Approximate values from a learned model for known or invented materials (not calculations)

the GaN(000-1)/V interface was studied in ML-r2SCAN with HSE06 band edges (remark: this method failed a lab check), where its electron barrier height equals 0.65 eV.